# Approximate values from a learned model for possibly hypothetical materials (not simulated directly)

We ran ML-hybrid DFT (HSE06) on Ta₂HfMgO₈ (space group C2/c) (remark: without LO-TO splitting) and found that its highest Γ-point phonon frequency is 872 cm-1.